Surrogate-model predictions

{"compound": "zinc-blende GaSb", "system": "substitutional F on the Sb sublattice beside C in place of one Ga atom", "method": "estimated HSE06", "binding energy for C_Ga(+1) + F_Sb(0) → C_Ga–F_Sb(+1) [eV]": 1.02}
{"compound": "monoclinic Ga2O3", "system": "single Fe atom replacing Ga as a nearest neighbour of Fe on the Ga sublattice", "method": "ML-estimated HSE06", "binding energy for Fe_Ga(-1) + Fe_Ga(0) → Fe_Ga–Fe_Ga(-1) [eV]": 0.06}
{"compound": "α-Al2O3", "system": "one Ca atom in place of a host Al atom adjacent to a single Hf atom replacing Al", "method": "estimated HSE06", "stabilization energy of the pair in Ca_Al(+1) + Hf_Al(+1) → Ca_Al–Hf_Al(+2) [eV]": 0.07}
{"compound": "zinc-blende AlAs", "space_group": "F-43m", "system": "W in place of one Al atom paired with a Zr atom occupying an Al site", "method": "ML-estimated HSE06", "reaction energy gain for W_Al(-1) + Zr_Al(0) → W_Al–Zr_Al(-1) [eV]": 0.56}
{"compound": "α-quartz SiO2", "system": "P on O's site next to interstitial H", "method": "ML-estimated HSE06", "complex binding energy, P_O(0) + H_i(+1) → P_O–H_i(+1) [eV]": 1.08}
{"compound": "zinc-blende SiGe", "space_group": "F-43m", "system": "Mg at a site normally held by Ge and the Si vacancy on neighbouring sites, an ordered alloy", "method": "ML-HSE06", "binding energy (positive if they attract) (Mg_Ge(0) + v_Si(0) → Mg_Ge–v_Si(0)) [eV]": 1.91}
{"compound": "zinc-blende GaAs", "system": "1NN complex of an interstitial Li atom with a single Cl atom replacing As", "method": "ML-HSE06", "binding energy (positive if they attract) (Cl_As(0) + Li_i(+1) + 2 e⁻ → Cl_As–Li_i(-1)) [eV]": 0.35}
{"compound": "zinc-blende SiC", "system": "V_Si defect with Si occupying one C site as its nearest neighbour", "method": "ML-predicted HSE06", "charge-neutral pair binding energy [eV]": 2.59}
{"compound": "polar orthorhombic HfO2", "system": "Si_Hf-W_Hf pair", "method": "estimated HSE06", "charge-conserving binding energy for Si_Hf(-2) + W_Hf(-6) → Si_Hf–W_Hf(-8) [eV]": -0.93}
{"compound": "bulk 2H-MoS2", "system": "Ca in place of one Mo atom next to substitutional Mg on the Mo sublattice", "method": "ML-predicted HSE06", "binding energy for all-neutral constituents [eV]": 1.64}
{"compound": "wurtzite AlN", "space_group": "P63mc", "system": "La_Al substitutional defect in the first coordination shell of substitutional Cl on the N site", "method": "surrogate HSE06", "binding energy (positive if they attract) (between neutral defects) [eV]": 0.6}
{"compound": "wurtzite ZnO", "space_group": "P63mc", "system": "interstitial carbon beside niobium replacing a zinc atom", "method": "ML-estimated HSE06", "E_B (neutral) [eV]": 0.72}